Machine-learning estimates, not calculations

| Formula | Space group | Case | Method | Remark | Result |
|---|---|---|---|---|---|
| baddeleyite-type HfO2 | - | beryllium–tantalum complex (Be_Hf–Ta_Hf) | surrogate HSE06 hybrid DFT | shallow levels aren't counted | charge-state transition level (-3/-2) referenced to the VBM 5.54 eV |
| monoclinic ZrO2 | P21/c | Mn on Zr's site next to Ti on Zr's site | estimated HSE06 hybrid DFT | shallow levels aren't counted | charge-state transition level (+1/+2) referenced to the VBM 0.56 eV |
| ordered Hf0.5Zr0.5O2 | #7 | beryllium–scandium complex (Be_Hf–Sc_Hf), ordered alloy | surrogate HSE06 hybrid DFT | shallow levels aren't counted | charge-state transition level (0/+1) referenced to the VBM 0.85 eV |
| alpha-quartz SiO2 | #154 | zirconium substituting for silicon next to a vanadium interstitial | ML-HSE06 hybrid DFT | shallow levels aren't counted | charge-state transition level (+1/+2) referenced to the VBM 3.08 eV |